crystal & symmetry & method & remark & result \\
\hline
Ni0.47Zr0.27Ti0.18Co0.08 metallic glass & - & ML-r²SCAN & a learned potential made the glass & density 7.42 g/cm³ \\
c-BN(110)–Nb3Au interface & - & ML-r2SCAN with HSE06 band edges & this method failed a lab check & electron barrier 3.00 eV \\
PbHf0.75Ti0.25O3/SrZrO3 heterostructure, coherently strained to (001)-oriented Ca0.5Pb0.5Sn0.5Ti0.5O3 & - & an ML model of a dielectric-dependent hybrid with spin–orbit coupling & this method failed a lab check & electron barrier from the first layer into the second 1.42 eV \\
(10-14) AlCoO3 surface & R-3c, rhombohedral & ML-r²SCAN & - & adsorption energy of N by r2SCAN 1.34 eV \\